Estimated by a model fitted to DFT

Within ML-estimated r2SCAN+rVV10, a film of cubic CoGa(111) on hexagonal Zr2N2S(0001) (remark: this method failed a lab check: work of separation) is found to have a work of interfacial separation of 2.4 J m⁻².
R-3m RbTmO2(0001) on R-3m CuInO2(11-20) was studied in ML-estimated r2SCAN+rVV10, where its work of interfacial separation equals 0.5 J m⁻².
Within ML-estimated r2SCAN+rVV10, a film of tetragonal Bi2O2Te(103) on hexagonal LaSeF(10-10) is found to have a work of interfacial separation of 0.5 J m⁻².
Within ML-estimated r2SCAN+rVV10, rock salt-type HfN(110) with an Y(0001) overlayer (remark: this method has passed no lab check, and failed one on pairs that react) is found to have a work of separation (WoS) of 3.6 J m⁻².
a film of hexagonal Mg(10-10) on hexagonal CoSn(20-21) was studied in ML-estimated r2SCAN+rVV10, where its work of interfacial separation equals 1.8 J m⁻².
a film of cubic ZnS(111)B on rhombohedral SnSb2Te4(0001) was studied in ML-estimated r2SCAN+rVV10, where its work of interfacial separation equals 0.3 J m⁻².
Within ML-estimated r2SCAN+rVV10, a film of orthorhombic Fe3Al2Si4(010) on cubic Co(110) is found to have a work of interfacial separation of 4.4 J m⁻².
a film of cubic CoSi2(110) on tetragonal SnO2(110) was studied in ML-estimated r2SCAN+rVV10 (remark: this method failed a lab check: work of separation), where its work of interfacial separation equals 2.1 J m⁻².
Within ML-estimated r2SCAN+rVV10, Fe2P-type Pd2Si(10−11) with a Pd(111) overlayer (remark: this method has passed no lab check, and failed one on pairs that react) is found to have a work of separation (WoS) of 3.3 J m⁻².
Within ML-estimated r2SCAN+rVV10, Pnnm PtGe2(010) on I-42d AgGaS2(101) (remark: this method failed a lab check: work of separation) is found to have a work of interfacial separation of 1 J m⁻².
lithiophosphate-type Li3PO4(110) with an Ag(001) overlayer was studied in ML-estimated r2SCAN+rVV10 (remark: this method failed a lab check: a work of adhesion's change between two substrates), where its work of separation (WoS) equals 0.4 J m⁻².
a film of cubic PaN(100) on tetragonal NbIr(101) was studied in ML-estimated r2SCAN+rVV10, where its work of interfacial separation equals 3.4 J m⁻².
Within ML-estimated r2SCAN+rVV10, a film of tetragonal RuO2(110) on tetragonal Hf5Te4(110) is found to have a work of interfacial separation of 2.4 J m⁻².
Within ML-estimated r2SCAN+rVV10, a film of orthorhombic Ni3B(010) on hexagonal LaGa2(0001) is found to have a work of interfacial separation of 3.9 J m⁻².
La-terminated X1 oxyorthosilicate-type La2SiO5(010) with an Au(111) overlayer was studied in ML-estimated r2SCAN+rVV10 (remark: this method failed a lab check: a work of adhesion's change between two substrates), where its work of separation (WoS) equals 0.9 J m⁻².
Within ML-estimated r2SCAN+rVV10, a film of orthorhombic Ir2Si(010) on cubic YB12(100) is found to have a work of interfacial separation of 3.7 J m⁻².
Within ML-estimated r2SCAN+rVV10, a film of rhombohedral RbErO2(0001) on cubic K2PtCl6(111) is found to have a work of interfacial separation of 0.5 J m⁻².
Within ML-estimated r2SCAN+rVV10, a film of rhombohedral AlF3(01-12) on rhombohedral LiCoO2(0001) is found to have a work of interfacial separation of 0.7 J m⁻².
Within ML-estimated r2SCAN+rVV10, a film of cubic TaC(100) on rhombohedral RbYS2(10-11) (remark: this method failed a lab check: work of separation) is found to have a work of interfacial separation of 0.4 J m⁻².
a film of tetragonal MgTa2O6(101) on tetragonal HgCdTe2(100) [zincblende (110)] was studied in ML-estimated r2SCAN+rVV10, where its work of interfacial separation equals 0.4 J m⁻².
Within ML-estimated r2SCAN+rVV10, a film of tetragonal CrO2(110) on orthorhombic Fe3C(010) is found to have a work of interfacial separation of 2.8 J m⁻².
Within ML-estimated r2SCAN+rVV10, I41/amd Mo2N(001) on Im-3m Na(100) is found to have a work of interfacial separation of 1.1 J m⁻².
Within ML-estimated r2SCAN+rVV10, a film of cubic BaMoO3(100) on trigonal Ag2F(10-10) is found to have a work of interfacial separation of 1.9 J m⁻².
a film of cubic ScAl3(100) on hexagonal Hf2S(0001) was studied in ML-estimated r2SCAN+rVV10, where its work of interfacial separation equals 3.8 J m⁻².
P4132 Mo3Al2C(100) on R-3m Sr2NI(0001) was studied in ML-estimated r2SCAN+rVV10 (remark: this method failed a lab check: work of separation), where its work of interfacial separation equals 0.6 J m⁻².
Within ML-estimated r2SCAN+rVV10, a film of cubic Th(100) on monoclinic Al2O3(100) (remark: this method failed a lab check: work of separation) is found to have a work of interfacial separation of 0.7 J m⁻².
Within ML-estimated r2SCAN+rVV10, a film of trigonal SiTe2(0001) on orthorhombic GdAlO3(110) (remark: this method failed a lab check: work of separation) is found to have a work of interfacial separation of 0.4 J m⁻².